# Properties predicted by machine learning for materials that may not exist

We ran ML-r2SCAN on Sr6GdY2Sc3Ni36 (space group R-3m) and found that its T_vis of a 10 nm film is 24 %.
When Al3FeCu9Ge3 (space group P4/mmm) is calculated with ML-r2SCAN, the T_vis of a 10 nm film is 22 %.